At the ML-r²SCAN level, hexagonal Y27PtB53 [P-6m2] shows a predicted band gap of 0.00 eV.
According to ML-r²SCAN, TiMnFe2Co2ZnGa [P-4m2] has a predicted band gap of 0.00 eV.
At the ML-r²SCAN level, tetragonal RbSr2CaRh [P4/mmm] shows a predicted band gap of 0.00 eV.
According to ML-GGA-PBEsol, orthorhombic WSi [Pnma] has a predicted band gap of 0.00 eV.
At the ML-r²SCAN+rVV10 level, orthorhombic Ba2GeSb [Cmcm] shows a predicted band gap of 0.00 eV.
At the ML-r²SCAN level, Mn4Al3VPd2 [P42/mcm] shows a predicted band gap of 0.00 eV.
According to ML-r²SCAN, monoclinic YGaTiO5 [P21] has a predicted band gap of 3.47 eV.
At the ML-r²SCAN+rVV10 level, trigonal GeAs4Se7 [P-3m1] shows a predicted band gap of 0.53 eV.